CrTa3(PO4)6 (R3)
functional: ML-r²SCAN+U shifted to the HSE06 gap
refractive index at 589 nm (across c): 1.75

MgHg2Cd2S5 (P312)
functional: ML-r²SCAN+rVV10 shifted to the HSE06 gap
refractive index at 589 nm (across c): 2.64

SrBe2N2 (I4/mcm, no. 140)
functional: ML-r²SCAN shifted to the HSE06 gap
refractive index at 589 nm (across c): 2.16

Cs6In3As5 (P42/n, no. 86)
functional: ML-r²SCAN+rVV10 shifted to the HSE06 gap
refractive index at 589 nm (across c): 3.27

GeZnSnF6 (P312, no. 149)
functional: ML-r²SCAN shifted to the HSE06 gap
refractive index at 589 nm (across c): 1.77

Li2SnGeP2 (P3m1, no. 156)
functional: ML-r²SCAN+rVV10 shifted to the HSE06 gap
refractive index at 589 nm (across c): 4.04

Mn3W(AsO4)6 (R3, no. 146)
functional: ML-r²SCAN+U shifted to the HSE06 gap
refractive index at 589 nm (across c): 2.11

CaAl2As2O7 (R32)
functional: ML-r²SCAN shifted to the HSE06 gap
refractive index at 589 nm (across c): 1.79

chromium jarosite (KCr3(SO4)2(OH)6)
functional: ML-r²SCAN+U shifted to the HSE06 gap
refractive index at 589 nm (across c): 1.74

Hg3AsSe4Cl (P63mc, no. 186)
functional: ML-r²SCAN+rVV10 shifted to the HSE06 gap
refractive index at 589 nm (across c): 3.49

Cs3Fe2H9 (P63/mmc, no. 194)
functional: ML-r²SCAN shifted to the HSE06 gap
refractive index at 589 nm (across c): 1.87

BaZn3(CO3)4 (R32, no. 155)
functional: ML-r²SCAN shifted to the HSE06 gap
refractive index at 589 nm (across c): 1.79

TbSc5Tl2S10 (R-3, no. 148)
functional: ML-r²SCAN shifted to the HSE06 gap
refractive index at 589 nm (across c): 2.77

CaGa2P2O7 (R32, no. 155)
functional: ML-r²SCAN shifted to the HSE06 gap
refractive index at 589 nm (across c): 1.71

In3Si6N11 (P4bm)
functional: ML-r²SCAN shifted to the HSE06 gap
refractive index at 589 nm (across c): 2.17

MgRuF6 (R-3m, no. 166)
functional: ML-r²SCAN+U+rVV10 shifted to the HSE06 gap
refractive index at 589 nm (across c): 1.62

BaGeSO6 (P-6c2, no. 188)
functional: ML-r²SCAN shifted to the HSE06 gap
refractive index at 589 nm (across c): 1.76

trigonal K3ErV2O8
functional: ML-r²SCAN shifted to the HSE06 gap
refractive index at 589 nm (across c): 1.86

Mg2ZnFeO4 (I-42m, no. 121)
functional: ML-r²SCAN+U shifted to the HSE06 gap
refractive index at 589 nm (across c): 1.89

K3CoRhF9 (P-3, no. 147)
functional: ML-r²SCAN+U+rVV10 shifted to the HSE06 gap
refractive index at 589 nm (across c): 1.59

RbNaMg2As2 (P4mm, no. 99)
functional: ML-r²SCAN+rVV10 shifted to the HSE06 gap
refractive index at 589 nm (across c): 3.00

K2HgNpCl6 (R3, no. 146)
functional: ML-r²SCAN+rVV10 shifted to the HSE06 gap
refractive index at 589 nm (across c): 1.86

TaV(AsO4)3 (R3c)
functional: ML-r²SCAN shifted to the HSE06 gap
refractive index at 589 nm (across c): 1.89

K5Ga2O5(NO3) (P-62c)
functional: ML-r²SCAN shifted to the HSE06 gap + SOC
refractive index at 589 nm (across c): 1.64

BaZn2V2O8 (I41/acd, no. 142)
functional: ML-r²SCAN+U shifted to the HSE06 gap
refractive index at 589 nm (across c): 2.10

La4Fe3MoO12 (P4/mmm, no. 123)
functional: ML-r²SCAN+U shifted to the HSE06 gap
refractive index at 589 nm (across c): 2.49

AgTaWO6 (P-31c, no. 163)
functional: ML-r²SCAN shifted to the HSE06 gap
refractive index at 589 nm (across c): 2.41

Na4BeAlPo4O12Cl (I-4, no. 82)
functional: ML-r²SCAN shifted to the HSE06 gap
refractive index at 589 nm (across c): 1.96

K3Ce2Cl9 (P63/mmc, no. 194)
functional: ML-r²SCAN+rVV10 shifted to the HSE06 gap
refractive index at 589 nm (across c): 1.62

La2SeF4 (R-3m, no. 166)
functional: ML-r²SCAN shifted to the HSE06 gap
refractive index at 589 nm (across c): 2.05

calcium titanate (I4/mcm, no. 140)
functional: ML-r²SCAN+U shifted to the HSE06 gap
refractive index at 589 nm (across c): 2.31

Y2Ge2Se7 (P41212)
functional: ML-r²SCAN shifted to the HSE06 gap
refractive index at 589 nm (across c): 3.04